Estimated by a model fitted to DFT

Q: What does ML-estimated r2SCAN+rVV10 give for orthorhombic zirconium monosilicide (010) on cubic thallium bromide (100) (remark: this method failed a lab check: work of separation)?
A: The work of separation W_sep is 0.4 J m⁻².

Q: What does ML-estimated r2SCAN+rVV10 give for cubic iron monosilicide (110) on cubic lead sulfide (110)?
A: The work of separation W_sep is 1.6 J m⁻².

Task: estimate the ML-estimated r2SCAN+rVV10 result for anti-Ruddlesden-Popper Na₄OI₂ (001) on cubic lithium bromide (110).
Answer: work of separation W_sep 0.2 J m⁻²

Q: What does ML-estimated r2SCAN+rVV10 give for cubic iridium (111) on orthorhombic Ir₃Si₄ (100)?
A: The work of separation W_sep is 4.1 J m⁻².

Q: What does ML-estimated r2SCAN+rVV10 give for delafossite PtCoO₂ (011̄2) on tetragonal AgLaOS (102) (remark: this method failed a lab check: work of separation)?
A: The work of separation W_sep is 1.2 J m⁻².

Task: estimate the ML-estimated r2SCAN+rVV10 result for cubic cesium auride (110) on rhombohedral thallium bismuth sulfide (101̄4).
Answer: work of separation W_sep 0.5 J m⁻²

Task: estimate the ML-estimated r2SCAN+rVV10 result for Pm-3m YAg(110) on I41/amd Sn(110).
Answer: work of separation W_sep 2 J m⁻²

Task: estimate the ML-estimated r2SCAN+rVV10 result for tetragonal Mo₅Ge₃ (100) on tetragonal barium trisulfide (001) (remark: this method failed a lab check: work of separation).
Answer: work of separation W_sep 1.7 J m⁻²

Q: What does ML-estimated r2SCAN+rVV10 give for Fe2P-structured palladium silicide (112̄1) covered by Cu₃Au (111) (remark: this method has passed no lab check, and failed one on pairs that react)?
A: The work of separation W_sep is 2.8 J m⁻².

Task: estimate the ML-estimated r2SCAN+rVV10 result for Im-3m W(100) on Fm-3m GeTe(100) (remark: this method failed a lab check: work of separation).
Answer: work of separation W_sep 3.5 J m⁻²

Q: What does ML-estimated r2SCAN+rVV10 give for CaF2-type nickel disilicide (111) on L12 NbRh₃ (100)?
A: The work of separation W_sep is 4.3 J m⁻².

Q: What does ML-estimated r2SCAN+rVV10 give for hexagonal LaGa₂ (0001) on α-CaF₂ (111) (remark: this method failed a lab check: work of separation)?
A: The work of separation W_sep is 0.6 J m⁻².

Task: estimate the ML-estimated r2SCAN+rVV10 result for orthorhombic ruthenium diphosphide (010) on trigonal samarium oxysulfide (011̄1).
Answer: work of separation W_sep 0.8 J m⁻²

Task: estimate the ML-estimated r2SCAN+rVV10 result for orthorhombic niobium monoboride (010) on trigonal zirconium disulfide (0001) (remark: this method failed a lab check: work of separation).
Answer: work of separation W_sep 2.4 J m⁻²

Q: What does ML-estimated r2SCAN+rVV10 give for cubic rhodium silicide (100) on tetragonal zinc thiogallate (100) (remark: this method failed a lab check: work of separation)?
A: The work of separation W_sep is 0.7 J m⁻².

Task: estimate the ML-estimated r2SCAN+rVV10 result for P42/nmc ZrO2(100) on I41/a ZrGeO4(001).
Answer: work of separation W_sep 1.2 J m⁻²